FeSb₂S's room-temperature ML-estimated κ_L is 3.50 W/(m K).